Ag₂FeIr (space group P4/mmm, tetragonal) by ML-r2SCAN -> R(450 nm) 61.7 %
BaPtZnIn2 (space group Pmm2) by ML-r2SCAN -> R(450 nm) 49.6 %
Zr₂SnN (space group P6₃/mmc, hexagonal) by ML-r2SCAN -> R(450 nm) 54.2 %
LaAu₈Ir₄ (space group I4/mmm, tetragonal) by ML-r2SCAN -> R(450 nm) 52.2 %
CoNb₃Se₈ (space group P-6m2, hexagonal) by ML-r2SCAN+rVV10 -> R(450 nm) 36.9 %
Pd₈InBi₂ (space group Immm, orthorhombic) by ML-r2SCAN -> R(450 nm) 55.7 %
TiRhPdCu (space group Pmmm, orthorhombic) by ML-r2SCAN -> R(450 nm) 66.9 %
La₆TaIn (space group R-3m, rhombohedral) by ML-r2SCAN -> R(450 nm) 62.5 %
Hf₆Sc₃CuPt₂C₁₂ (space group I4mm, tetragonal) by ML-r2SCAN -> R(450 nm) 39.1 %
Ni₂Zn₂Ga (space group C2/m, monoclinic) by ML-r2SCAN -> R(450 nm) 43.4 %
CaFeGa3 (space group I4mm) by ML-r2SCAN -> R(450 nm) 53.7 %
Zr₆CoSn₂ (space group P-62m, hexagonal) by ML-r2SCAN -> R(450 nm) 46.7 %
ScRhIrSn (space group I-4m2, tetragonal) by ML-r2SCAN -> R(450 nm) 46.1 %
Sc3Nb13 (space group Amm2) by ML-r2SCAN -> R(450 nm) 52.5 %
LiSr₂Sn₃ (space group Fmmm, orthorhombic) by ML-r2SCAN -> R(450 nm) 45.7 %
La₅ZnGa₄Pt (space group Pmn2₁, orthorhombic) by ML-r2SCAN -> R(450 nm) 53.8 %
Nb₂Co₂Zn (space group P4/mbm, tetragonal) by ML-r2SCAN -> R(450 nm) 57.6 %
Y₆Lu₃Ni₉As₁₂Pd₈ (space group P-4m2, tetragonal) by ML-r2SCAN -> R(450 nm) 42.9 %
Sr₅Mg₂Mn₂Fe₂Si₁₁ (space group I-4m2, tetragonal) by ML-r2SCAN -> R(450 nm) 44.6 %
Sc₆Zr₃In (space group P1, triclinic) by ML-r2SCAN -> R(450 nm) 53.3 %
Mn₆RuIr (space group P4/m, tetragonal) by ML-r2SCAN -> R(450 nm) 57.0 %
NbMoB₂ (space group Amm2, orthorhombic) by ML-r2SCAN -> R(450 nm) 47.4 %
LaAuGa₂ (space group Cmcm, orthorhombic) by ML-r2SCAN -> R(450 nm) 54.8 %
Ba2InBiZr (space group P21/m) by ML-r2SCAN+rVV10 -> R(450 nm) 40.6 %